Approximate values from a learned model for materials that may not exist (not calculations)

With ML-r²SCAN+rVV10 with HSE06 band edges, we obtain for a manganese-for-cadmium substitution (MnCd) in mercury cadmium selenide (HgCd2Se3) (Cc) (at the chemical potential limit most favorable to the defect) (remark: further charges may be stable) a formation energy (E_F = E_g/2) of -0.01 eV.